Estimates, from a fitted model

Ba7O13 (P-3m1) has a room-temperature ML-estimated bulk modulus of 52 gigapascals.